Within ML-r²SCAN+rVV10 with HSE06 band edges, monolayer PtTe<sub>2</sub>/1T-TaSe<sub>2</sub> (remark: this method failed a lab check) is found to have a Schottky barrier Φ<sub>n</sub> of 0.79 eV.